Machine-learning estimates, not calculations

- Cmcm ScGe(010) on Pnma Ru2Si(010): surrogate r2SCAN+rVV10 work of separation W_sep 3.09 J/m2
- Rh2P(100) deposited on Ba2In2O5(100): surrogate r2SCAN+rVV10 (remark: this method failed a lab check: work of separation) work of separation W_sep 2.36 J/m2
- Y(0001)/Sr-terminated SrHfO3(010) (orthorhombic perovskite type) interface: surrogate r2SCAN+rVV10 (remark: this method failed a lab check: a work of adhesion's change between two substrates) work of separation W_sep 1.54 J/m2
- CuAu(101)/HfN(001) (rock salt type) interface: surrogate r2SCAN+rVV10 (remark: this method has passed no lab check, and failed one on pairs that react) work of separation W_sep 2.74 J/m2
- NiSb2(010) deposited on TiAl3(112): surrogate r2SCAN+rVV10 work of separation W_sep 1.72 J/m2
- Ni3Sn4(100) deposited on Pt3Te4(0001): surrogate r2SCAN+rVV10 work of separation W_sep 1.45 J/m2
- V6Si5(010) deposited on Ni2Si(001): surrogate r2SCAN+rVV10 work of separation W_sep 4.48 J/m2
- Pt(111) deposited on CuInTe2(110): surrogate r2SCAN+rVV10 (remark: this method failed a lab check: work of separation) work of separation W_sep 1.98 J/m2
- Al(001)/ZnAl2O4(001) (spinel type) interface: surrogate r2SCAN+rVV10 (remark: this method failed a lab check: a work of adhesion's change between two substrates) work of separation W_sep 1.26 J/m2
- NbIr3(100) deposited on Al(100): surrogate r2SCAN+rVV10 work of separation W_sep 6.45 J/m2
- Zr(0001)/HfSiO4(100) (zircon type) interface: surrogate r2SCAN+rVV10 (remark: this method failed a lab check: a work of adhesion's change between two substrates) work of separation W_sep 1.73 J/m2
- R-3m NaTmS2(10-14) on Pnma CaSnO3(001): surrogate r2SCAN+rVV10 work of separation W_sep 0.94 J/m2